Machine-learning estimates, not calculations

Ni at an interstitial site with one Fe atom in an interstitial position as its nearest neighbour in wurtzite GaN was studied in estimated HSE06, where its binding energy (positive if they attract) (Fermi level at the conduction band's bottom) equals 0.41 eV.
Within ML-estimated HSE06, the Zr-on-Hf substitution next to the Sn_Hf substitutional defect in polar orthorhombic HfO2 (Pca21) is found to have a binding energy of the neutral pair of 0 eV.
Sc occupying one Si site next to the Re-on-Si substitution in 4H-SiC was studied in estimated HSE06, where its binding energy (positive if they attract) (Fermi level at mid-gap) equals 0.71 eV.
Within ML-estimated HSE06, one Fe atom in place of a host Ga atom directly beside Al at a site normally held by Ga in β-Ga2O3 is found to have a charge-conserving binding energy for Al_Ga(0) + Fe_Ga(0) → Al_Ga–Fe_Ga(0) of 0 eV.
Within ML-predicted HSE06, Te substituting for C paired with the N-on-C substitution at nearest-neighbour distance in diamond (C) is found to have a neutral complex dissociation energy of 2.58 eV.